amorphous La75Y25 oxynitride with 20% N | ML-DFT-r2SCAN (remark: a learned potential made the glass) | low-frequency dielectric constant 25.6
92Al2O3·8Y2O3 glass | ML-DFT-r2SCAN (remark: a learned potential made the glass) | low-frequency dielectric constant 9.3
54.6Al2O3-30.6P2O5-14.8SiO2 glass (mol%) | ML-DFT-r2SCAN (remark: a learned potential made the glass) | low-frequency dielectric constant 5.64
35.1In2O3-37.8ZnO-27MgO glass (mol%) | ML-DFT-r2SCAN (remark: a learned potential made the glass) | low-frequency dielectric constant 14.1
amorphous In63Ga20Hf17 oxide | ML-DFT-r2SCAN (remark: a learned potential made the glass) | low-frequency dielectric constant 16.1
amorphous Zn75In12Ga6Nb7 oxide | ML-DFT-r2SCAN (remark: a learned potential made the glass) | low-frequency dielectric constant 14.5
amorphous Si60Hf32B8 oxynitride with 16% N | ML-DFT-r2SCAN (remark: a learned potential made the glass) | low-frequency dielectric constant 8.0
amorphous Hf84Fe16 oxynitride with 30% N | ML-DFT-r2SCAN (remark: a learned potential made the glass) | low-frequency dielectric constant 22.4
amorphous Fe59Ga41 at 2.815 g/cm³ | ML-DFT-r2SCAN (remark: a learned potential made the glass) | low-frequency dielectric constant 16.0
amorphous Si52Hf29B17Li2 oxide | ML-DFT-r2SCAN (remark: a learned potential made the glass) | low-frequency dielectric constant 6.60
Ge44As15Te41 glass | ML-DFT-r2SCAN (remark: a learned potential made the glass) | low-frequency dielectric constant 27.1
Si42N58 glass (density 2.717 g/cm³) | ML-DFT-r2SCAN (remark: a learned potential made the glass) | low-frequency dielectric constant 7.41
87.6HfO2-9.3SiO2-3.1B2O3 glass (mol%) | ML-DFT-r2SCAN (remark: a learned potential made the glass) | low-frequency dielectric constant 16.5
amorphous Ge33Ag51S16 | ML-DFT-r2SCAN (remark: a learned potential made the glass) | low-frequency dielectric constant 23.7
Sb3S89Se8 glass | ML-DFT-r2SCAN (remark: a learned potential made the glass) | low-frequency dielectric constant 5.29
amorphous Fe52Al48 oxynitride with 30% N | ML-DFT-r2SCAN (remark: a learned potential made the glass) | low-frequency dielectric constant 12.6
63.7ZrO2-9.9Al2O3-15.4TiO2-11HfO2 glass (mol%) | ML-DFT-r2SCAN (remark: a learned potential made the glass) | low-frequency dielectric constant 21.1
81.8Ta2O5-12.7ZnO-5.5TiO2 glass (mol%) | ML-DFT-r2SCAN (remark: a learned potential made the glass) | low-frequency dielectric constant 19.4
85.6WO3-7P2O5-7.5ZnO glass (mol%) | ML-DFT-r2SCAN (remark: a learned potential made the glass) | low-frequency dielectric constant 10.2
amorphous Co42Hf38Zr20 oxide | ML-DFT-r2SCAN (remark: a learned potential made the glass) | low-frequency dielectric constant 18.7
80B2O3·20La2O3 glass | ML-DFT-r2SCAN (remark: a learned potential made the glass) | low-frequency dielectric constant 8.0
31.6In2O3·49.6ZnO·18.8Ga2O3 glass | ML-DFT-r2SCAN (remark: a learned potential made the glass) | low-frequency dielectric constant 14.1
55In2O3-23.3HfO2-21.7SiO2 glass (mol%) | ML-DFT-r2SCAN (remark: a learned potential made the glass) | low-frequency dielectric constant 15.0
66.3ZnO-11.6In2O3-17.4SiO2-4.7Ga2O3 glass (mol%) | ML-DFT-r2SCAN (remark: a learned potential made the glass) | low-frequency dielectric constant 11.9
80.2HfO2-7Bi2O3-12.8SiO2 glass (mol%) | ML-DFT-r2SCAN (remark: a learned potential made the glass) | low-frequency dielectric constant 17.9
54.8HfO2-43.7WO3-1.5La2O3 glass (mol%) | ML-DFT-r2SCAN (remark: a learned potential made the glass) | low-frequency dielectric constant 13.6
44.3ZrO2-36.8ZnO-8.1Ta2O5-10.8HfO2 glass (mol%) | ML-DFT-r2SCAN (remark: a learned potential made the glass) | low-frequency dielectric constant 20.5
amorphous Si76H24 at 2.140 g/cm³ | ML-DFT-r2SCAN (remark: a learned potential made the glass) | low-frequency dielectric constant 13.5
amorphous Nb77Sb13Zr10 oxide | ML-DFT-r2SCAN (remark: a learned potential made the glass) | low-frequency dielectric constant 22.4
amorphous La63Si37 oxide | ML-DFT-r2SCAN (remark: a learned potential made the glass) | low-frequency dielectric constant 17.3
76GeO2·24SiO2 glass | ML-DFT-r2SCAN (remark: a learned potential made the glass) | low-frequency dielectric constant 5.10
55HfO2·26SiO2·19ZrO2 glass | ML-DFT-r2SCAN (remark: a learned potential made the glass) | low-frequency dielectric constant 14.6